formula; space group; functional; predicted band gap [eV]
NiGa2Ge3; C2/c; ML-hybrid DFT (HSE06); 0.00
Ga3Cd4Zn2Na3O12; I-4c2, #120; ML-hybrid DFT (HSE06); 2.32
YBO2Se; Cmc21; ML-G0W0 with spin-orbit coupling; 4.28
ScNbV2Se16; Pm; ML-hybrid DFT (HSE06); 0.94
Ta4Te3Se6; R-3m, #166; ML-hybrid DFT (HSE06); 0.00
MgZnSiTe4; I-4; ML-DD-r2SCANH with spin-orbit coupling; 2.22
CdBeSi2P4; I-4, #82; ML-hybrid DFT (HSE06); 1.99
HfSi2O4; P42/mbc, #135; ML-hybrid DFT (HSE06); 2.53